These calculated values have been blurred a little, so none is exact.

The short answer is that the approximate HSE06 hybrid DFT migration barrier (in all three dimensions) for W_i diffusion in fluorite-type CaF2 (2+ charge state) (remark: 4 of the search's elastic bands or relaxations gave no result, which could hide a lower path; r2SCAN's barrier changed by -0.58 eV from the smaller supercell to the larger, so it may not be converged in the cell's size; The program warned of excitonic_instability at the lowest form or on the highest hop, so an electronic state may not be the lowest; At the highest saddle the closed shell isn't the lowest electronic state) is about 3.42 eV.
With the approximate r2SCAN (Ansatz, on a learned potential's structure, mesh ang: 32) functional, the segregation energy per defect for a Σ13(510) GB in molybdenum with a substitutional sulfur solute at the expanded site works out to about -0.57 eV.
The approximate r2SCAN meta-GGA prediction for the solute-vacancy binding energy (positive if they attract) of V_Nb-mediated Ru_Nb diffusion in bcc Nb is about 0.27 eV.
[approximate r2SCAN meta-GGA] The activation energy of diffusion for V_Au-mediated Mn_Au diffusion in fcc Au is about 1.7 eV.
Approximate PBE0 predicts the binding energy (positive if they attract) (F_O(+1) + W_Hf(-1) → F_O–W_Hf(0)) for the tungsten-fluorine pair (W_Hf–F_O) in HfZrO4 (Pc, No. 7, atomically ordered alloy) to be about 0.2 eV.
The approximate r2SCAN meta-GGA functional places the activation energy of diffusion for V_Ag-mediated Cr_Ag diffusion in fcc Ag at 1.35 eV.
The segregation energy (from the interior of Si) obtained with approximate r2SCAN meta-GGA for Zn substituting for Ge or Si at the Ge/Si(111) heterointerface (1.95×10¹⁴ atoms/cm²) is about -0.88 eV.
